orthorhombic ordered In0.75Ga0.25N (010) (space group Pmn21) by ML-RPBE → carbon adsorption energy calculated with the RPBE functional 3.2 eV
cubic Al4Sb3N (211) (space group P-43m) by an ML model of the study of adsorption in HSE06 (starting from r²SCAN's structures) → adsorption energy E_ads of CO calculated with the HSE06 hybrid functional -0.8 eV